Surrogate-model predictions for materials that may not exist (not first-principles results):

- (1-11)-oriented Ga5Al5BiSb7As2 surface [P1, triclinic]: ML-r2SCAN+rVV10 ionization potential 4.91 eV
- (001)-oriented Y8AgIn7O24 surface [P-1, triclinic]: ML-r2SCAN ionization potential 5.77 eV
- (102)-oriented Mg4O3S surface [I-42m, tetragonal]: ML-r2SCAN+rVV10 ionization potential 5.49 eV
- (10-14)-oriented Y3Lu3ScBiS12 surface [R-3m, rhombohedral]: ML-r2SCAN+rVV10 ionization potential 5.78 eV
- K3VO4 [P-1], (1-10) surface: ML-r2SCAN ionization potential 4.48 eV
- GaS (gallium(II) sulfide) [Pnnm, orthorhombic], (101) surface plane: ML-r2SCAN ionization potential 5.87 eV
- (010)-oriented NaMgYTe3 surface [Cmcm, orthorhombic]: ML-r2SCAN+rVV10 ionization potential 4.36 eV
- (11-20)-oriented H27C18NO4 surface [P-6, hexagonal]: ML-r2SCAN ionization potential 5.26 eV
- (100)-oriented AgGaSnGeP4 surface [I-4, tetragonal]: ML-r2SCAN ionization potential 5.22 eV
- (010)-oriented CsPt2TaSe4 surface [Ama2, orthorhombic]: ML-r2SCAN+rVV10 ionization potential 3.95 eV
- (101)-oriented CuRhSnS4 surface [Imma, orthorhombic]: ML-r2SCAN+rVV10 ionization potential 5.06 eV
- (111)-oriented ScTl3O6 surface [Ia-3, cubic]: ML-r2SCAN ionization potential 6.29 eV
- LiCuO2 [P21/m], (100) surface: ML-r2SCAN+U ionization potential 6.55 eV
- (0001)-oriented Er2CI2 surface [P-3m1, trigonal]: ML-r2SCAN (remark: 4f levels left out) ionization potential 5.15 eV
- (010)-oriented K2SnSe3 surface [Pnna, orthorhombic]: ML-r2SCAN+rVV10 ionization potential 4.33 eV
- (100)-oriented Cs2MgCl4 surface [Fd-3m, cubic]: ML-r2SCAN ionization potential 6.60 eV
- (111)-oriented LiAg2Bi3S6 surface [P-1, triclinic]: ML-r2SCAN ionization potential 4.87 eV
- (001)-oriented MgVO3Cl surface [Pnma, orthorhombic]: ML-r2SCAN+rVV10 ionization potential 8.37 eV
- (10-11)-oriented Pb2HfTiO6 surface [R3, rhombohedral]: ML-r2SCAN ionization potential 5.61 eV
- (0001)-oriented GaSi2S surface [P-3m1, trigonal]: ML-r2SCAN+D4 ionization potential 5.18 eV
- (131)-oriented Y6C3OS2 surface [C2/m, monoclinic]: ML-r2SCAN ionization potential 3.48 eV
- CuV2O6 (copper metavanadate) [P-1, triclinic], (010) surface plane: ML-r2SCAN+U+rVV10 ionization potential 8.19 eV
- BaBiZrTaO7 [P41], (100) surface: ML-r2SCAN ionization potential 5.97 eV
- (100)-oriented CsCaHgCl5 surface [C2/c, monoclinic]: ML-r2SCAN+rVV10 ionization potential 7.06 eV